These calculated values have been blurred a little, so none is exact

| formula | system | functional | remark | result |
|---|---|---|---|---|
| baddeleyite-type HfO₂ | lanthanum substitutional on hafnium paired with a silicon substitutional on hafnium | approximate hybrid DFT (HSE06) | - | association energy for (La_{Hf}–Si_{Hf})⁰ formed from La_{Hf}⁰ + Si_{Hf}⁰ (isolated defects minus complex) 1.06 eV |
| 4H-SiC | fluorine substitutional on carbon paired with a phosphorus substitutional on carbon | approximate hybrid DFT (HSE06) | at or just beyond a band edge in HSE06 | charge-state transition level (0/−) referenced to the VBM 3.09 eV |